Machine-learning estimates, not calculations

[ML-HSE06] cubic Y2O3 [Ia-3], Cl on O's site next to Ge on Y's site (remark: shallow levels aren't counted): (2-/3-) charge transition level above the VBM = 5.45 eV
[ML-predicted HSE06] CaF2 [Fm-3m], Sn on Ca's site next to a vacancy of Ca (remark: shallow levels aren't counted): (+/0) charge transition level above the VBM = 1.21 eV